Estimates, from a fitted model

For each compound: ML-estimated formation enthalpy [eV atom⁻¹]; ML-estimated bulk modulus [gigapascals]; ML-estimated Young modulus [gigapascals]; ML-estimated highest phonon frequency [cm⁻¹]
FeH3 | 0.08 107 220 1753
Pr4HfCo intermetallic | -0.13 42.3 45 168
Sr2IrI4O14 | -1.08 41.9 52 818
zinc hydride ZnH2 (Pna2_1, orthorhombic) | 0.03 21.9 39 1932
I2O7 | -0.14 28.2 58 910
Cu(AgO)2 | -0.41 95 47 569
AuTcI3Br4 | -0.28 13.5 17 279
Ba3Fe2O6 | -2.48 98 100 656
sodium potassium magnesium fluoride Na1.6K0.4MgF4 | -3.42 55 75 540
Ni5Br (F-43m) | -0.16 133 140 283
GeTi | -0.68 135 200 335
PrOF | -4.16 122 150 439
niobium germanide Nb2.2Ge1.8 | -0.51 178 250 328
ReIN | -0.07 52 80 868
RbGa intermetallic (I4_1/acd, tetragonal) | -0.18 15.7 19 185
TlAsCs2O4 | -1.67 25.5 27 784
zirconium silicide Zr3Si | -0.63 115 170 330
LaNb3 intermetallic | 0.06 105 71 212
Tb3Ga intermetallic | -0.43 51 67 150
GaH2 | 0.05 11.8 23 2257
cobalt boride CoB3 | -0.19 253 390 963
Rb2BH5 | -0.37 13.1 18 2395
NbPd intermetallic | -0.32 198 220 226
Re2Zn2S2O15 | -1.58 30.2 51 1317